Values estimated by a neural network.

amorphous Ta–Si–Hf–O (20.9 at.% Ta, 7.5 at.% Si, 1.5 at.% Hf and 70.1 at.% O) by ML-r²SCAN+rVV10 (remark: a learned potential made the glass) → E 84 GPa
WIr2O7 (C2221) by ML-r²SCAN+rVV10 → estimated Eg 0.00 eV
amorphous Al–Sr–Si–O (19.8 at.% Al, 16.4 at.% Sr, 5.9 at.% Si and 57.9 at.% O) by ML-r²SCAN+rVV10 (remark: a learned potential made the glass) → E 77 GPa
BaCdRuO4 (No. 107) by ML-r2SCAN → ħω_p 2.23 eV
TmWN3 (C2/c) by ML-HSE06 (remark: 4f levels left out) → estimated Eg 3.30 eV
Rb18Ba5Sr3TiN4F26 (Amm2) by ML-r2SCAN → rigidity modulus 17.3 GPa
film of Al3Cr on Al2O3 by ML-r2SCAN (remark: a learned potential made the glass; this method failed a lab check) → EWF 3.65 eV
amorphous Al87Nb13 oxide by ML-r²SCAN+rVV10 (remark: a learned potential made the glass) → formation energy E_f -3.17 eV/atom